Learned estimates of DFT results

With ML-r2SCAN meta-GGA, we obtain for ZnF2 (Pbcn) an estimated V(dE_g/dV) of -2.2 eV.
With ML-r2SCAN+U, we obtain for triclinic NdO3Zr (P-1) (remark: 4f levels left out) an estimated V(dE_g/dV) of 1.9 eV.